# A fitted model's guesses for possibly hypothetical materials

compound & space group & functional & Young's modulus [GPa] \\
\hline
cubic ScPaGe$_4$ & F-43m, cubic & ML-r2SCAN & 133 \\